{"formula": "InAsP (P fraction 0.3125)/ZnCdS (Zn fraction 0.125) heterojunction, strained to InP (001)", "xc": "ML-HSE06 with spin–orbit coupling", "remark": "this method failed a lab check", "conduction band offset Ec(Zn0.125Cd0.875S) − Ec(InAs0.6875P0.3125) [eV]": 0.20}